- Ba2Na2O13Ti5 in #2: ML-r2SCAN average lattice thermal conductivity κL at room temperature without isotope scattering (Boltzmann transport equation, r2SCAN) 1.61 W m-1 K-1